Approximate values from a learned model for known or invented materials.

When the Al3Sc(111)/corundum-type In2O3(0001) interface is calculated with ML-r²SCAN+rVV10 with HSE06 band edges, the φBn is -0.72 eV.